Estimated by a model fitted to DFT

Q: What does surrogate r2SCAN+rVV10 give for ZrMo2(110) deposited on Sr2GeSe4(010) (remark: this method failed a lab check: work of separation)?
A: The interface separation energy is 1.99 J/m^2.

Task: estimate the surrogate r2SCAN+rVV10 result for Nb3Al2C(110) deposited on SmRh(110).
Answer: interface separation energy 3.17 J/m^2

Q: What does surrogate r2SCAN+rVV10 give for hexagonal La(0001) deposited on Al5C3N(0001) (remark: this method failed a lab check: work of separation)?
A: The interface separation energy is 1.3 J/m^2.

Q: What does surrogate r2SCAN+rVV10 give for Pt3Ge2(100) deposited on β-W(110)?
A: The interface separation energy is 4.6 J/m^2.

Q: What does surrogate r2SCAN+rVV10 give for In(110) deposited on GeAsSe(001) (remark: this method failed a lab check: work of separation)?
A: The interface separation energy is 0.38 J/m^2.

Task: estimate the surrogate r2SCAN+rVV10 result for LaGa2(0001) deposited on Sn(100).
Answer: interface separation energy 2.1 J/m^2

Task: estimate the surrogate r2SCAN+rVV10 result for Zr5Si3(10-10) deposited on KHoS2(10-14) (remark: this method failed a lab check: work of separation).
Answer: interface separation energy 1.59 J/m^2

Q: What does surrogate r2SCAN+rVV10 give for CoPt(100) deposited on BaAg2(011)?
A: The interface separation energy is 2.25 J/m^2.